Estimates for ideal, clean interfaces

{"formula": "Pm-3m Ni3Si(110) on Fm-3m ScSe(100)", "xc": "ML-r²SCAN+rVV10", "work of interfacial separation [J/m2]": 2.52}
{"formula": "Fm3̄m YSe (100) on top of I4₁/amd ScPO₄ (110)", "xc": "ML-r²SCAN+rVV10", "remark": "this method failed a lab check: work of separation", "work of interfacial separation [J/m2]": 0.72}